Within ML-RPBE, a (110) slab of Ti3CoAl2C in Fd-3m is found to have an energy of adsorption of OH (GGA-RPBE) of -2.0 eV. Zn2Se3Sb2 in C2 (at 300 K) was studied in ML-r²SCAN, where its lattice thermal conductivity without isotope scattering equals 2.9 W/mK. amorphous AlLaTaOx (Al:La:Ta = 43:37:20) was studied in ML-r²SCAN (remark: a learned potential made the glass), where its formation energy equals -3.4 eV atom⁻¹. Within ML-r²SCAN, MoPd6Au in Pmm2 is found to have an intraband plasma frequency of 3.4 eV. C17H10F4N2 in Pm was studied in ML-r2SCAN+rVV10, where its electron band mass equals 5 m₀. Within ML-r2SCANh, Mg4TaCu6ReO12 in R3m (remark: without LO-TO splitting) is found to have a highest optical phonon frequency at Γ of 817 cm⁻¹. Within ML-r²SCAN, CaZnSnN2 in R3m (remark: without LO-TO splitting) is found to have a highest optical phonon frequency at Γ of 568 cm⁻¹. Pm-3m RuAl(110) on P63/mmc AgAlO2(10-10) was studied in ML-r2SCAN+rVV10 with HSE06 band edges (remark: this method failed a lab check), where its electron Schottky barrier equals 0.9 eV. Within ML-r2SCAN+rVV10, monolayer SnS2/VN (100) is found to have an unrelaxed separation energy per unit area of 0.9 J/m2. Within ML-RPBE, a (001) slab of YTi2O5 in Pmmn is found to have a RPBE-calculated oxygen adsorption energy ΔE_O* of -1.4 eV. Within ML-r²SCAN, Sr2AgSbO6 in Ima2 is found to have a high-frequency dielectric constant ε_∞ (r2SCAN) of 5.3. Within ML-r2SCAN+rVV10 with HSE06 band edges, monolayer PtS2/NiSi2 (110) (remark: this method failed a lab check) is found to have an electron Schottky barrier of 0.9 eV. Within ML-r2SCAN+rVV10, Bi7ScSb24S48 in P1 is found to have an estimated band gap E_g of 1.4 eV. Ag (001) on top of Al-terminated γ-LiAlO2-structured LiAlO2 (101) was studied in ML-r2SCAN+rVV10 with HSE06 band edges, where its electron Schottky barrier equals 3.3 eV. Within ML-r²SCAN, Mo3Fe2C in P4132 is found to have a shear modulus of 93 GPa. amorphous WTiLaOx (W:Ti:La = 53:29:18) was studied in ML-r²SCAN (remark: a learned potential made the glass), where its DC dielectric constant equals 15.